ML-r²SCAN+rVV10 predicts that MoC(10-11) on BiInO3(100) (remark: this method failed a lab check) has a work of interfacial separation of 2.50 J/m².
ML-r²SCAN+rVV10 with HSE06 band edges gives Pn-3m SiC2N4(111) on Fd-3m Si(110) a band offset VBM(film) − VBM(substrate) of -2.25 eV.
ML-r²SCAN+rVV10 gives a stack of two LuOI monolayers (remark: this method failed a lab check) an interlayer separation energy of 0.265 J/m².
ML-r²SCAN with HSE06 band edges gives Li on Be's site in MgBeS2 (space group I-42d) (remark: further charges may be stable) a (0/-) charge transition level above the VBM of 1.06 eV.
ML-r²SCAN+rVV10 predicts that amorphous Nb32Hf28Mo21La19 oxide (remark: a learned potential made the glass) has a mass density ρ_m of 6.13 g/cc.
ML-HSE06 gives Sc15Cu8Te3Se4 (space group P2/m, no. 10) an estimated energy gap of 0.00 eV.
ML-r²SCAN predicts that CaMgZn4Au (space group I4/mcm) has a formation energy of -0.30 eV/atom.
ML-r²SCAN predicts that Ni2MgAu (space group P4/nmm, no. 129) has a ħω_p of 5.00 eV.
ML-r²SCAN+rVV10 predicts that Y2O3(110) (bixbyite structure) covered by Sb(0001) (remark: this method failed a lab check) has a work of separation (WoS) of 0.46 J/m².
ML-r²SCAN+rVV10 predicts that amorphous Si51Se49 (remark: a learned potential made the glass) has a mass density ρ_m of 3.21 g/cc.
ML-r²SCAN and r²SCAN+rVV10 gives AgAlGeSe4 (space group I-4, no. 82) an electronic dielectric constant of 6.87.
ML-r²SCAN+rVV10 with HSE06 band edges predicts that the RbLaS2(0001)/MgBe2N2(0001) heterojunction has a band offset VBM(film) − VBM(substrate) of 2.79 eV.
ML-r²SCAN+rVV10 predicts that Ba3Al2O6 (space group I4/mmm) has an estimated energy gap of 1.98 eV.
ML-r²SCAN gives a Pt3Cd gate electrode on a-ZrO2 (remark: a learned potential made the glass; this method failed a lab check) an effective workfunction Φ_eff of 4.68 eV.
ML-HSE06 gives Sr3Li6Mn2S2N2O7 (space group P-1, no. 2) an electronic dielectric constant of 4.06.
ML-HSE06 + SOC predicts that GaAs0.875P0.125/MgS0.9375Te0.0625 on GaAs0.8125P0.1875(001) (remark: this method failed a lab check) has a band offset CBM(second layer) − CBM(first layer) of 0.35 eV.
ML-r²SCAN+rVV10 gives the (102) surface of MgAg4Te3 (space group P4/mmm, no. 123) (from the bulk band edges) an ionization potential of 4.90 eV.
ML-r²SCAN+rVV10 predicts that Sr(SH)Cl (space group C2/m, no. 12) has an average electron effective mass of 0.65 m_e.
ML-r²SCAN+rVV10 gives SnO2(101) (rutile structure) covered by Re(0001) (remark: this method failed a lab check) a work of separation (WoS) of 2.68 J/m².
ML-r²SCAN predicts that PdCuAu (space group P-3m1, no. 164) has a compression modulus of 166 GPa.
ML-r²SCAN+U+rVV10 gives the (001) surface of CuTiO3 (space group Pmmn) an ionization potential of 7.12 eV.
ML-r²SCAN predicts that Mg5OSe4 (space group I-4m2, no. 119) has a hole effective mass of 1.49 m_e.
an ML model of the study of adsorption in HSE06+D4 (starting from r²SCAN's structures) predicts that the (103) surface of BaIn2GaGe (space group Imm2, no. 44) has an energy of adsorption of oxygen from D4-corrected HSE06 of -0.57 eV.
ML-r²SCAN predicts that YNbFe3Ni15 (space group Im-3m, no. 229) has an estimated energy gap of 0.00 eV.